Estimated by a model fitted to DFT

With surrogate r²SCAN+rVV10, we obtain for Fd-3m C(111) on Fm-3m Xe(100) an ideal work of separation (W_sep) of 0.3 J/m2. With surrogate r²SCAN+rVV10, we obtain for P63/mmc BN(0001) on P63/mmc Li3P(10-10) an ideal work of separation (W_sep) of 0.2 J/m2. Calculations on Cmcm BaCu₄S₃ (011) covered by P4̄m2 AlGaAs₂ (100) [zincblende (110)] with surrogate r²SCAN+rVV10 yield an ideal work of separation (W_sep) of 1.1 J/m2. With surrogate r²SCAN+rVV10, we obtain for the Pd (001)/Ga-ended Ti₂GaC (0001) interface (remark: this method has passed no lab check, and failed one on pairs that react) a separation work of 4.6 J/m2. With surrogate r²SCAN+rVV10, we obtain for Fm3̄m LiF (100) covered by Pnma PbCl₂ (001) an ideal work of separation (W_sep) of 0.3 J/m2. Calculations on P3̄m1 MgI₂ (0001) covered by Fm3̄m Li₂O (111) with surrogate r²SCAN+rVV10 yield an ideal work of separation (W_sep) of 0.2 J/m2. Calculations on P63/mmc Ti3AlC2(0001) on P41212 TeO2(100) with surrogate r²SCAN+rVV10 (remark: this method failed a lab check: work of separation) yield an ideal work of separation (W_sep) of 6.1 J/m2. With surrogate r²SCAN+rVV10, we obtain for Pm3̄m HfRu (100) covered by P6₃/mmc Hf (0001) an ideal work of separation (W_sep) of 5.4 J/m2. Calculations on F4̄3m CdSe (110) covered by Fm3̄m CoSi₂ (110) with surrogate r²SCAN+rVV10 (remark: this method failed a lab check: work of separation) yield an ideal work of separation (W_sep) of 1 J/m2. With surrogate r²SCAN+rVV10, we obtain for P3̄m1 CaZn₂As₂ (101̄1) covered by I4̄2d MgSiAs₂ (110) an ideal work of separation (W_sep) of 0.5 J/m2. Calculations on P6₃mc CuI (101̄0) covered by C2/m CoGe (110) with surrogate r²SCAN+rVV10 (remark: this method failed a lab check: work of separation) yield an ideal work of separation (W_sep) of 1.1 J/m2. With surrogate r²SCAN+rVV10, we obtain for Pnma HfSi(110) on Fd-3m YIr2(100) an ideal work of separation (W_sep) of 3.9 J/m2.